compound & symmetry & method & plasma frequency along the direction where it is highest [eV] \\
\hline
Sr2PdAl & R3m & ML-r²SCAN+rVV10 & 4.45 \\
monoclinic BaSrLa10Si12 & C2/m, #12 & ML-r²SCAN+rVV10 & 2.03 \\
trigonal Ti3TaAl2 & P-3m1, #164 & ML-DFT-r2SCAN & 3.10 \\
orthorhombic YTe2Sr2 & Cmmm, #65 & ML-r²SCAN+rVV10 & 3.03 \\
Pt2NiPd4 & C2/m & ML-DFT-r2SCAN & 5.13 \\
monoclinic Li7Sn3 & P21/m, #11 & ML-DFT-r2SCAN & 3.82 \\
orthorhombic Ca2Rh4PtB4 & Fmmm, #69 & ML-DFT-r2SCAN & 2.46 \\
tetragonal MgZr2TiO & P4/mmm, #123 & ML-DFT-r2SCAN & 2.40 \\
orthorhombic EuSn & Cmcm, #63 & ML-DFT-r2SCAN & 3.07 \\
rhombohedral In3Hf4Zn & R-3m, #166 & ML-DFT-r2SCAN & 4.23 \\
rhombohedral BaIr2Sn & R-3m, #166 & ML-DFT-r2SCAN & 5.13 \\
tetragonal Ba5Y2Cd2Te11 & I4/mmm, #139 & ML-r²SCAN+rVV10 & 3.59 \\